# Output of a DFT surrogate for known or invented materials (not simulated directly)

| crystal | symmetry | system | theory | remark | result |
|---|---|---|---|---|---|
| Ca3Pt3Al intermetallic | Cmcm | - | ML-r2SCAN meta-GGA | - | ħω_p 3.6 eV |
| La2CdSi3B2 | P6222 | - | ML-r2SCAN meta-GGA | - | average linear thermal expansion coefficient at room temperature 10 ×10⁻⁶ K⁻¹ |
| Os2Pb7O8F22 | Pca21 | - | ML-r²SCAN+rVV10 | without LO-TO splitting | top zone-centre optical mode 972 cm^-1 |
| Si95H5 glass (at.%, 2.896 g/cm3) | - | - | ML-r²SCAN+rVV10 | a learned potential made the glass | modulus of elasticity 154 GPa |
| (001)-oriented LaMnAsO surface | P4/nmm | from the bulk band edges | ML-HSE06 hybrid DFT | - | ionization potential 4.9 eV |
| VPAs | Pnma | - | ML-r2SCAN meta-GGA | - | shear modulus μ 105 GPa |
| film of tetragonal thorium silicate (110) on orthorhombic iron diselenide (010), fit 2 | - | - | ML-r²SCAN+rVV10 | this method failed a lab check | work of separation 0.6 J/m² |
| non-crystalline Al0.45Zr0.31Hf0.16Y0.08O1.22N0.34 | - | - | ML-r²SCAN+rVV10 | a learned potential made the glass | modulus of elasticity 149 GPa |
| Ge18Te40Se42 glass | - | - | ML-r²SCAN with HSE06's shift | a learned potential made the glass; this method failed a lab check | predicted band gap energy by the Tauc method 1.0 eV |
| Ga9As10S81 glass | - | - | ML-r²SCAN+D3 | a learned potential made the glass | energy of formation -0.1 eV/atom |
| Cr3Al2Si4 | Fdd2 | - | ML-r2SCAN meta-GGA | - | compression modulus 170 GPa |
| NbPd3 | Pm-3m | (110) surface | ML-r2SCAN meta-GGA | - | work function 4.4 eV |
| BiVO4 (bismuth vanadium oxide) | P2/c | bismuth vacancy defect, in the growth limit that most favours this defect | ML-r²SCAN with HSE06 band edges | further charges may be stable | formation energy with the Fermi level at midgap 2.3 eV |
| BiMgO2F | P4mm | - | ML-r2SCAN meta-GGA | - | hole effective mass mh* 1.5 m_0 |
| SrZnCl4 | Pbcn | at 300 K | ML-r²SCAN+rVV10 | - | isotopically pure lattice thermal conductivity 0.8 W m⁻¹ K⁻¹ |
| Sr11Y6Ge12N28 | C2/c | strontium vacancy defect, in the growth limit that most favours this defect | ML-r²SCAN with HSE06 band edges | further charges may be stable | formation energy with the Fermi level at midgap 1.6 eV |
| Ca3(PO4)2 | Amm2 | - | ML-r2SCAN meta-GGA | - | electron effective mass m* 0.6 m_0 |
| Sc2Ta2Sn3P3Rh22 | P1 | - | ML-r2SCAN meta-GGA | - | shear modulus μ 93 GPa |
| In0.25Al0.75As0.875Sb0.125/Al0.8125Ga0.1875Sb on In0.9375Ga0.0625P(001) | - | - | ML-HSE06+SOC | this method failed a lab check | conduction band offset ΔEc (positive if lower in In0.25Al0.75As0.875Sb0.125) 0.0 eV |
| Mn3Al3Pd2N2 (manganese aluminum palladium nitride) | P-4m2 | - | ML-r2SCAN meta-GGA | - | predicted band gap 0.0 eV |
| rhodium monoarsenide/SiGe(100) Schottky contact | - | - | ML-r²SCAN with HSE06 band edges | this method failed a lab check | Schottky barrier Φn 0.8 eV |
| LaIn5Te6Se3 | Pca21 | - | ML-r²SCAN+rVV10 | - | hole effective mass mh* 1.1 m_0 |
| Al2W3O12 (aluminum tungsten oxide) | Pbcn | fluorine substitutional on oxygen | ML-HSE06 hybrid DFT | further charges may be stable | acceptor ionization energy (-/0) 5.6 eV |
| Mg3SiAs2Te2 | Pmma | - | ML-r²SCAN+rVV10 | - | r2SCAN-BTE orientationally averaged lattice thermal conductivity at room temperature in the isotopically pure limit 6 W m⁻¹ K⁻¹ |
| RaSr5O6 (radium strontium oxide) | C2/m | (13-1) slab, from the bulk band edges | ML-r2SCAN meta-GGA | - | ionization potential 3.6 eV |
| Ge15Se42S43 glass | - | - | ML-r²SCAN+rVV10 | a learned potential made the glass | mass per unit volume 3.3 g cm⁻³ |
| Ti | P63/mmc | dilute Fe solute | ML-r2SCAN meta-GGA | - | enthalpy of solution from the pure element 0.6 eV |
| Ge4ZnTe5 | R3m | platinum substitutional on germanium | an ML model of the study of a defect (r²SCAN+rVV10, against HSE06's band edges) | further charges may be stable | ΔHf of the defect at EF = E_VBM + Eg/2 in its most favorable growth limit 0.8 eV |
| Al8As4Se3S3 | Pnma | - | ML-r²SCAN+rVV10 | - | compression modulus 46 GPa |
| RbKPdTeO5 | R3m | - | ML-r2SCAN meta-GGA | - | average linear thermal expansion coefficient at room temperature 16 ×10⁻⁶ K⁻¹ |
| tetragonal niobium arsenide (001)/tetragonal zinc gallium telluride (100) | - | - | ML-r²SCAN+rVV10 with HSE06 band edges | this method failed a lab check | Schottky barrier Φn 1.2 eV |
| PdInSn2 intermetallic | P-3m1 | - | ML-r2SCAN meta-GGA | - | ΔEf -0.3 eV/atom |